ML estimates for materials that may not exist (not calculations)

| compound | symmetry | system | theory | remark | result |
|---|---|---|---|---|---|
| CaBi2HfO6 | I-42m | - | ML-DFT-r2SCAN | - | electron effective mass 0.51 m_e |
| amorphous Al74As26 oxide | - | - | ML-DFT-HSE06 | a learned potential made the glass | predicted gap with tail states 4.89 eV |
| Li2AlIO6 | P3c1 | Li vacancy | ML-r²SCAN with HSE06 band edges | further charges may be stable | transition level above valence band (0/-1) 1.31 eV |
| Ca6N2Se3(12-32) slab | R-3c, no. 167 | - | ML-r²SCAN+rVV10 | - | surface energy 0.92 J/m2 |
| MgY/Si(111) contact, with Pt segregated at the interface | - | - | ML-DFT-r2SCAN | - | interface energy -1.21 J/m² |
| Sr3Cu2In3 | Cmcm, no. 63 | - | ML-DFT-r2SCAN | - | formation energy -0.34 eV/atom |
| ML HfSe2 contacted by 1T-TaS2 | - | - | ML-r²SCAN+rVV10 | - | unrelaxed work of separation 0.27 J/m² |
| SrNiIn2 | Cm | - | ML-DFT-r2SCAN | - | resistivity at 300 K 24.5 μΩ cm |
| film of Pb(111) on rutile-structured MgF2(101) | - | - | ML-r²SCAN+rVV10 with HSE06 band edges | - | electron barrier 2.65 eV |
| Cd2SbAs(1 1 1) slab | P21/c, no. 14 | - | ML-r²SCAN+rVV10 | - | surface energy 0.56 J/m2 |
| film of Ce(111) on rhombohedral perovskite-structured LaAlO3(11−20) | - | - | ML-r²SCAN+rVV10 with HSE06 band edges | - | electron barrier 0.93 eV |
| non-crystalline Si0.63La0.24Y0.13O1.81 | - | - | an ML model of a learned potential | - | density 3.71 g/cm³ |
| Pt2AuAl | Pmma, no. 51 | - | ML-DFT-r2SCAN | - | bulk modulus 197 GPa |
| Ca4Pr4Zn21Fe3 | P2, no. 3 | - | ML-DFT-r2SCAN | - | shear modulus 30.1 GPa |
| PtIn2/c-BN(001) contact | - | - | ML-r²SCAN with HSE06 band edges | this method failed a lab check | electron barrier 3.27 eV |
| Ba2PdF6(100) (Cmce) grown on Ga2AsP(001) (P-4m2) [zincblende (100)] | - | - | ML-r²SCAN+rVV10 | this method failed a lab check | work of separation 0.86 J/m² |